| compound | space group | functional | result |
|---|---|---|---|
| WAg3Ir4 | I4/mmm | ML-r²SCAN | predicted band gap Eg 0.00 eV |
| La3 N4 Ti1 | Pm3̄m | ML-r²SCAN | bulk modulus B0 147 GPa |